Estimates, from a fitted model

compound | ML-estimated highest optical phonon frequency [THz]
RbP | 12.9
LiCsS5 [Ibam] | 16.7
RhRb2C2 | 57.3
SnCdZn2Te4 | 5.53
KYS2O8 | 36.3
ZnSm2O4 | 19.0
Y6C7N10O8 | 64.5
Mo2Sn | 8.44
La2FeRhO6 | 19.6
Co2Mn0.8Zn0.2GeS4 [Pmn21] | 12.5
PdCo2C2 | 26.0
CsNaCl2 | 5.63
Mo3Ca2O8 [P63mc] | 23.6
CoCs9Sb4Br23 | 6.22
V3P2O9 | 32.5
NaIrS2O8 | 36.7
Co4AgAlS8 | 13.4
ZnBa2SO6 [P21/c] | 31.6
SnNaSb | 5.61
P2SeS2O10 | 40.8
Ba2As2S7 | 13.6
YBrO [R-3m] | 15.5
Pt2Li2S4Se | 11.8
LiCs3Ir2O6 | 22.5